Surrogate-model predictions

1. NaInSe₂(01-12)/Mg₂GeO₄(110) junction: surrogate r²SCAN+rVV10 interface separation energy 0.79 J/m^2
2. Ir(110)/TlBiTe₂(10-14) junction: surrogate r²SCAN+rVV10 (remark: this method failed a lab check: work of separation) interface separation energy 2.64 J/m^2
3. Cu₃VS₄(110)/BeSe(110) junction: surrogate r²SCAN+rVV10 interface separation energy 0.84 J/m^2
4. Hf₂Si(001)/Ca₄P₂O(001) junction: surrogate r²SCAN+rVV10 (remark: this method failed a lab check: work of separation) interface separation energy 1.59 J/m^2
5. Fm-3m GdSb(100) on I-42d SiO2(001): surrogate r²SCAN+rVV10 (remark: this method failed a lab check: work of separation) interface separation energy 1.72 J/m^2
6. Ta₂Si(112)/TaS₂(0001) junction: surrogate r²SCAN+rVV10 interface separation energy 2.6 J/m^2
7. Bi₂Ru₂O₇(111)/Nb₃Ge(111) junction: surrogate r²SCAN+rVV10 interface separation energy 3.7 J/m^2
8. LaPd₃(100)/BaAg₅(10-10) junction: surrogate r²SCAN+rVV10 interface separation energy 2.31 J/m^2
9. Pm-3m TbZn(110) on Fd-3m ZnGa2O4(100): surrogate r²SCAN+rVV10 (remark: this method failed a lab check: work of separation) interface separation energy 3.25 J/m^2
10. CuAl₂(110)/Ca₂ZnN₂(001) junction: surrogate r²SCAN+rVV10 (remark: this method failed a lab check: work of separation) interface separation energy 1.41 J/m^2
11. Ni₃P(110)/ScNiSb(100) junction: surrogate r²SCAN+rVV10 (remark: this method failed a lab check: work of separation) interface separation energy 2.43 J/m^2
12. Fm-3m TiC(100) on C2/m TiO(20-1): surrogate r²SCAN+rVV10 interface separation energy 4.04 J/m^2
13. Fm-3m PbTe(111) on P42/mnm TiO2(101): surrogate r²SCAN+rVV10 interface separation energy 0.37 J/m^2
14. Mo₂N(001)/Lu(10-10) junction: surrogate r²SCAN+rVV10 interface separation energy 3.58 J/m^2
15. LaNi₂(100)/monoclinic HfO₂(10-1) junction: surrogate r²SCAN+rVV10 (remark: this method failed a lab check: work of separation) interface separation energy 1.86 J/m^2
16. Pt₂Te₃(0001)/TmTl(111) junction: surrogate r²SCAN+rVV10 interface separation energy 1.65 J/m^2